Surrogate-model predictions

polar orthorhombic hafnium oxide in Pca2$_{1}$, sodium–lanthanum complex (Na$_{i}$–La$_{Hf}$) by ML-estimated HSE06 hybrid DFT -> pair binding energy (energy cost of separating the pair) for (La$_{Hf}$-Na$_{i}$)′′ from La$_{Hf}$′ + Na$_{i}$′ 0.34 eV